- S4C2 (P42nm): ML-evGW0 estimated band-gap energy 4.70 eV
- Ra2In2TeS4 (Cmc21), at 300 K: ML-DFT-r2SCAN isotope-pure lattice thermal conductivity (LTC) 1.10 W/m·K
- CaSnO3/CaHfO3, coherently strained to (001)-oriented KTaO3: an ML model of a dielectric-dependent hybrid with spin–orbit coupling (remark: this method failed a lab check) conduction band offset ΔEc (positive if lower in CaSnO3) 2.22 eV
- Sc3O5 (P1): ML-r²SCAN+U modulus of rigidity (G) 76 GPa